ML-HSE06 gives a vacant Zr site in Zr₃₁RuO₆₄ in P4̄2m (remark: further charges may be stable) a (−/0) charge transition level above the VBM of 1.08 eV. ML-r2SCAN with HSE06 band edges predicts that Cu vacancy in Mn2Zn6InGa3Cu4Te16 in C2/c (remark: further charges may be stable) has a (−/0) charge transition level above the VBM of 0.06 eV.